| crystal | space group | functional | refractive index at 589 nm (along c) |
|---|---|---|---|
| KGeF$_{5}$ | Imma, No. 74 | ML-r2SCAN shifted to the HSE06 gap | 1.38 |
| Y$_{2}$BaTe$_{2}$Se$_{2}$ | C2/m, No. 12 | ML-r2SCAN+rVV10 shifted to the HSE06 gap | 2.78 |
| Ag$_{7}$Sc$_{2}$Li$_{7}$Na$_{14}$Te$_{14}$Se$_{3}$ | Ibam, No. 72 | ML-r2SCAN shifted to the HSE06 gap | 2.70 |
| BaZn$_{3}$C$_{4}$O$_{12}$ | R32, No. 155 | ML-r2SCAN shifted to the HSE06 gap | 1.60 |
| AgLa$_{2}$NaO$_{2}$Se$_{2}$ | P$\bar{4}$m2, No. 115 | ML-r2SCAN shifted to the HSE06 gap | 2.49 |
| GaBiS$_{3}$ | Cm, No. 8 | ML-r2SCAN shifted to the HSE06 gap with spin–orbit coupling | 3.31 |
| FrAgS | Cmcm | ML-r2SCAN+rVV10 shifted to the HSE06 gap | 2.29 |
| CsKMoF6 | P-31c | ML-r2SCAN+U shifted to the HSE06 gap | 1.46 |
| Ba2Sr4Ca6As6O3 | C2/m | ML-r2SCAN+rVV10 shifted to the HSE06 gap | 3.02 |
| VRb$_{2}$S$_{5}$F | I4mm, No. 107 | ML-r2SCAN+U+rVV10 shifted to the HSE06 gap | 2.36 |
| RhAlO$_{3}$ | Pc, No. 7 | ML-r2SCAN shifted to the HSE06 gap | 2.46 |
| RuIn$_{14}$MgO$_{24}$ | C2, No. 5 | ML-r2SCAN shifted to the HSE06 gap | 2.10 |
| Bi$_{2}$Cd$_{2}$NaCs$_{6}$Br$_{17}$ | C2/c, No. 15 | ML-r2SCAN shifted to the HSE06 gap with spin–orbit coupling | 2.11 |
| Mn$_{2}$MgF$_{6}$ | R3, No. 146 | ML-r2SCAN+U shifted to the HSE06 gap | 1.44 |
| CuLaBaSeS$_{2}$ | Cmc2$_{1}$, No. 36 | ML-r2SCAN+rVV10 shifted to the HSE06 gap | 2.64 |
| K3CaNi2F9 | P-3m1 | ML-r2SCAN shifted to the HSE06 gap | 1.48 |